ML-HSE06 predicts that BaSrLaBiO6 [#15] has a predicted band gap of 3.58 eV. ML-HSE06 predicts that BaRe2O8·H2O [#2] has a predicted band gap of 5.62 eV. ML-G0W0 with spin-orbit coupling gives BaSrMgTeO6 [#2] a predicted band gap of 5.26 eV. ML-GW (G₀W₀@r2SCAN) gives LiSnO(AsO4) [#15] a predicted band gap of 5.31 eV.